Surrogate-model predictions

Crystal	Symmetry	System	Theory	Remark	Result
wurtzite AlN	-	nearest-neighbor pair of a Sn_Al substitution and a S_N substitution	ML-HSE06	-	binding energy with pair and constituents neutral 2.07 eV
4H-SiC	-	Ag on the Si site paired with O at a Si site	ML-predicted HSE06	-	E_B (neutral) 2.28 eV
alpha-quartz SiO2	-	interstitial hydrogen next to an extra, interstitial lithium atom	ML-predicted HSE06	-	binding energy with pair and constituents neutral 4.66 eV
alpha-Al2O3	-	Ba on Al's site next to Cu on Al's site	ML-HSE06	-	binding energy (positive if they attract) (Ba_Al(+1) + Cu_Al(0) → Ba_Al–Cu_Al(+1)) 1.4 eV
monoclinic ZrO2	P21/c	Y at a site normally held by Zr in the first coordination shell of the K-on-Zr substitution	surrogate HSE06	-	pair binding energy for a Fermi level at mid-gap -0.43 eV
polar orthorhombic HfO2	-	complex of Ta substituting for Hf and W substituting for Hf	estimated HSE06	shallow levels aren't counted	-1/-3 charge-state transition energy above the VBM 5.05 eV
LaAlO3	-	interstitial Pd, q = +2, rhombohedral	ML-predicted r2SCAN	-	energy barrier for diffusion (excluding formation) 2.41 eV
cubic Sc2O3	Ia-3	complex of Ta at a site normally held by Sc and one Nb atom in place of a host Sc atom at nearest-neighbour separation	estimated HSE06	shallow levels aren't counted	ε(+4/+3) referenced to the valence band edge 3.3 eV
zinc-blende GaAs	-	complex of F at an As site and a P_Ga substitution	ML-estimated HSE06	shallow levels aren't counted	+2/0 level, VBM-referenced 0.62 eV
h-BN	P63/mmc	Na on B's site next to Zn on B's site	ML-estimated HSE06	shallow levels aren't counted	E_C − ε(0/-1) 3.82 eV
diamond-cubic Ge	Fd-3m	nearest-neighbor pair of a Zn_Ge substitution and an As atom occupying a Ge site	ML-predicted HSE06	-	binding energy, neutral complex from neutral partners 1.62 eV
hexagonal La2O3	-	molybdenum substituting for lanthanum next to a Sc_La substitution	ML-HSE06	-	charge-conserving binding energy for Mo_La(+1) + Sc_La(0) → Mo_La–Sc_La(+1) 0.23 eV